Estimates, from a fitted model

Each compound, then its ML-estimated volume per atom [Å³]
Li6C15Se9I3N17 | 19.5
Cs1.2Ba0.8PdO2F2 | 19.6
DyAlCsSb2HO9 | 13.8
ReRbSeO3 | 22
NdP4HO12 | 12.6
Hg3NaSbO6 | 14.5
PdRb2Br2Cl4 | 28
TaLi3S4 | 21
La2Re2Te | 26
Ni4NdB4 | 10.7
PdMgLa2Na2O7 | 13.0
AuC6OF5 | 13.5
MgV5H5N2ClO3 | 9.6
Pb9Nd4S15 | 25
Er2BaSi2 | 27
Rb3Na(WO4)2 | 18.5
Li6P17Pd6 | 16.6
WVHoO6 | 11.9
RhSI | 24
In3MgLa | 26
MgLi3H7I2O5 | 13.8
monoclinic H16O20S3Yb2 (C2/c) | 9.8
CoH8Cl2O10 | 10.2
NaFeS2O8 | 12.4